According to ML-RPBE, a (100) slab of ZrTaVO<sub>6</sub> (P4<sub>2</sub>nm, No. 102) has a RPBE ΔE<sub>ads</sub>(*O) of 0.31 eV.
According to ML-r²SCAN+rVV10, an IrF<sub>3</sub>(01-12)/Ba<sub>2</sub>CaWO<sub>6</sub>(110) junction (remark: this method failed a lab check) has a work of separation W<sub>sep</sub> of 1.84 J m⁻².
According to ML-r²SCAN+rVV10, Nb2Ru6B (Fm-3m) has a K<sub>0</sub> of 297 GPa.
At the ML-r²SCAN level, a (100) slab of Ba<sub>5</sub>Ir<sub>2</sub> (C2/c, No. 15) shows a workfunction of 2.21 eV.
At the ML-r²SCAN+rVV10 level, N<sub>5</sub>H<sub>3</sub>ClO<sub>2</sub> (P2<sub>1</sub>/c, No. 14) shows a formation energy of 0.04 eV per atom.
According to an ML model of a dielectric-dependent hybrid+SOC, Ba<sub>0.5</sub>Sr<sub>0.5</sub>TiO<sub>3</sub>/NaSbO<sub>3</sub> grown on Ca<sub>0.5</sub>Pb<sub>0.5</sub>Zr<sub>0.5</sub>Ge<sub>0.5</sub>O<sub>3</sub>(001) (remark: this method failed a lab check) has a conduction band offset of NaSbO<sub>3</sub> with respect to Ba<sub>0.5</sub>Sr<sub>0.5</sub>TiO<sub>3</sub> of -1.20 eV.
According to ML-r²SCAN, the (31-1) surface of Ba2HfSnN4 (P2/m) (from the bulk band edges) has an ionisation energy of 2.84 eV.
At the ML-r²SCAN level, Ba<sub>5</sub>Sc<sub>2</sub>Ru<sub>2</sub>O<sub>13</sub> (Cmcm, No. 63) shows a rigidity modulus of 71 GPa.